# Machine-learning estimates for materials that may not exist (not calculations)

Calculations on NbAc3O7 (space group P-1) (at 300 kelvin) with ML-r2SCAN yield a monoisotopic lattice thermal conductivity of 2.02 W/(m·K). With ML-r2SCAN, we obtain for InKB2O5 (space group R3c) (at 300 kelvin) a monoisotopic lattice thermal conductivity of 1.79 W/(m·K). Calculations on ScMnBa2S5 (space group Cmc2_1) (temperature: 300) with ML-r2SCAN+rVV10 yield a r2SCAN-BTE orientationally averaged lattice thermal conductivity at room temperature in the isotopically pure limit of 1.69 W/(m·K). With ML-r2SCAN+rVV10, we obtain for ZrCdCs2Se4 (space group C2/c) a r2SCAN-BTE orientationally averaged lattice thermal conductivity at room temperature in the isotopically pure limit of 0.33 W/(m·K). Calculations on ScMgCsSe2S (space group P2_1/m) (temperature: 300) with ML-r2SCAN+rVV10 yield a r2SCAN-BTE orientationally averaged lattice thermal conductivity at room temperature in the isotopically pure limit of 1.66 W/(m·K). With ML-r2SCAN, we obtain for CaH2P4O12 (space group P21/c) (at 300 K) a monoisotopic lattice thermal conductivity of 1.68 W/(m·K). With ML-r2SCAN+rVV10, we obtain for K2CeSe3 (space group C2/m) (at 300 K) a monoisotopic lattice thermal conductivity of 2.00 W/(m·K). With ML-r2SCAN+rVV10, we obtain for Hf6Cs15Te9As5 (space group P-1) a r2SCAN-BTE orientationally averaged lattice thermal conductivity at room temperature in the isotopically pure limit of 0.283 W/(m·K). Calculations on BiZnLaO (space group P4/nmm) (temperature: 300) with ML-r2SCAN yield a r2SCAN-BTE orientationally averaged lattice thermal conductivity at room temperature in the isotopically pure limit of 2.89 W/(m·K). With ML-r2SCAN, we obtain for SnKCs3O4 (space group Cc) (at 300 kelvin) a monoisotopic lattice thermal conductivity of 0.58 W/(m·K). With ML-r2SCAN+rVV10, we obtain for Sn3GeSe4SO3 (space group P1) (at 300 kelvin) a monoisotopic lattice thermal conductivity of 1.61 W/(m·K). Calculations on BaGeP2 (space group I-42d) (temperature: 300) with ML-r2SCAN+rVV10 yield a r2SCAN-BTE orientationally averaged lattice thermal conductivity at room temperature in the isotopically pure limit of 1.48 W/(m·K).